Compound; Space group; Functional; Product of resistivity and electron mean free path along the least favourable axis [×10⁻¹⁶ Ω m²]
ScBa2Pt3; P4/mmm; ML-DFT-r2SCAN; 28
tetragonal Ag₄BaSr₃; P4/mmm; ML-DFT-r2SCAN; 15
rhombohedral Al₆Ga₂Mn; R32; ML-DFT-r2SCAN; 19
SrY4Mg; P4/mmm; ML-DFT-r2SCAN; 109